According to ML-DFT (r2SCAN), HfPd3/Si(111), with Te segregated at the interface has an interface energy of 0.97 J/m².
According to ML-DFT (r2SCAN), ZrC/Ga2AsSb(001) has an interface energy of 0.46 J/m².
At the ML-DFT (r2SCAN) level, TiSi2/AlGaSb2(110) shows an interface energy of 1.27 J/m².
According to ML-DFT (r2SCAN), ScPt3/GaN(10-10) has an interface energy of 1.15 J/m².
At the ML-DFT (r2SCAN) level, VNi2 on α-Ga2O3(0001) shows an interface energy of 0.74 J/m².
At the ML-DFT (r2SCAN) level, TaSn2/AlGaAs2(001) shows an interface energy of 0.89 J/m².
At the ML-DFT (r2SCAN) level, HfH2 on AlN(000-1) shows an interface energy of 2.06 J/m².
At the ML-DFT (r2SCAN) level, Ca5Ge3/ZnO(10-10) shows an interface energy of -1.85 J/m².
According to ML-DFT (r2SCAN), Sc/GaP(001) has an interface energy of -3.15 J/m².
At the ML-DFT (r2SCAN) level, Ti2AlC/Si(110), with In segregated at the interface shows an interface energy of 0.03 J/m².
According to ML-DFT (r2SCAN), Ni on 3C-SiC(001) has an interface energy of 1.28 J/m².
According to ML-DFT (r2SCAN), W/ZnO(0001) has an interface energy of -0.11 J/m².